{"formula": "Pd6Cu3Cr3Cs(110)", "sg": "Immm, no. 71", "xc": "ML-r²SCAN", "surface energy [J/m2]": 1.01}